Surrogate-model predictions

| compound | case | functional | remark | +3/+2 level, VBM-referenced [eV] |
|---|---|---|---|---|
| monoclinic ZrO2 | complex of Nb replacing a Zr atom and substitutional W on the Zr sublattice | ML-predicted HSE06 | shallow levels aren't counted | 2.85 |